{"formula": "Au₆BaCa₂", "sg": "P6/mmm", "xc": "ML-r2SCAN meta-GGA", "bulk elastic modulus [GPa]": 60}
{"formula": "Ga₃In₉Li₃N₁₃", "sg": "C2/c", "case": "gallium-site magnesium (MgGa)", "xc": "ML-DD-RSH-CAM", "remark": "further charges may be stable", "E(0/-) - E_VBM [eV]": 0.30}